Estimated by a model fitted to DFT

compound, symmetry, system, method, remark, result
3C-SiC, -, K_C + V_C complex carrying total charge +1, surrogate r2SCAN, -, migration barrier 5.18 eV
monoclinic HfO2, -, vacancy of Hf next to a vacancy of Hf, surrogate HSE06, -, binding energy (positive if they attract) (v_Hf(-2) + v_Hf(-1) → v_Hf–v_Hf(-3)) 1.54 eV
Si, Fd-3m, "substitutional Ta on the Si sublattice diffusing with a Si vacancy carrying total charge +2, diamond-cubic", surrogate HSE06, -, diffusion barrier 2.35 eV
HfZrO4, Pc, "Li on Zr's site next to Si on Hf's site, an ordered alloy", ML-predicted HSE06, shallow levels aren't counted, E(0/-1) − E_VBM 1.22 eV
α-Al2O3, -, vacancy of O next to interstitial Ni, surrogate HSE06, shallow levels aren't counted, energy of the 0/-1 transition above the valence band top 7.01 eV
β-Ga2O3, -, 1NN complex of C on the Ga sublattice with the Be-on-Ga substitution, estimated HSE06, -, energy gain upon Be_Ga(+1) + C_Ga(+1) → Be_Ga–C_Ga(+2) 0.69 eV
litharge-type SnO, -, complex of carbon substituting for oxygen and a Si_O substitution, surrogate HSE06, -, binding energy of the pair in charge state +5 1.96 eV
"crystalline InGaZnO4, with Ga and Zn ordered in rows", -, Hf on In's site next to Te on O's site, ML-estimated HSE06, -, binding energy associated with Hf_In(+1) + Te_O(+4) → Hf_In–Te_O(+5) -0.92 eV
C, Fd-3m, complex of tellurium on the carbon site and a sodium atom at an interstitial site, estimated HSE06, shallow levels aren't counted, transition level above valence band (+2/+1) 2.01 eV
cubic BN, -, Mg_B substitution next to a Co atom at an interstitial site, surrogate HSE06, shallow levels aren't counted, transition level for 0/-1 relative to the VBM 5.37 eV
TiO2, -, "F in interstitial configuration [-1], rutile", ML-r2SCAN, -, rate-limiting migration barrier 0.65 eV
HfSiO4, I41/amd, Ge_Si-Mn_Hf complex, estimated HSE06, -, "energy lowering upon pairing, Ge_Si(-2) + Mn_Hf(-2) → Ge_Si–Mn_Hf(-4) -1.02 eV"
zinc-blende AlAs, -, Be_Al substitution next to a P_Al substitution, ML-estimated HSE06, -, binding energy of the neutral pair 1.69 eV
zinc-blende InP, -, Ga on In's site next to Mg on In's site, surrogate HSE06, -, neutral binding energy -0.01 eV
β-Si3N4, -, Ge on Si's site next to interstitial Fe, ML-estimated HSE06, shallow levels aren't counted, CBM-referenced depth of ε(+1/0) 2.8 eV
orthorhombic Si2N2O, -, potassium on the silicon site next to substitutional tellurium on the oxygen sublattice, estimated HSE06, -, binding energy for K_Si(-1) + Te_O(0) → K_Si–Te_O(-1) 3.2 eV
hexagonal GaN, -, substitutional Ti on the Ga site next to substitutional Cl on the N site, ML-predicted HSE06, shallow levels aren't counted, +3/+2 ionization level above the VBM 1.48 eV
2H-WS2, -, nearest-neighbour configuration of interstitial C and substitutional Ag on the W site, ML-estimated HSE06, shallow levels aren't counted, +1/0 level relative to the VBM 0.19 eV
quartz (SiO2), P3221, "extra, interstitial K atom beside a Cu atom at an interstitial site", ML-predicted HSE06, shallow levels aren't counted, transition level below conduction band (+3/+2) 6.84 eV
monoclinic ZrO2, -, one Fe atom in place of a host Zr atom and a single Ti atom replacing Zr on neighbouring sites, estimated HSE06, shallow levels aren't counted, transition level above valence band (-2/-3) 4.16 eV
bulk 2H-MoS2, -, Y_Mo-Co_i complex, ML-predicted HSE06, -, energy released by the reaction Y_Mo(-1) + Co_i(+1) → Y_Mo–Co_i(0) 0.66 eV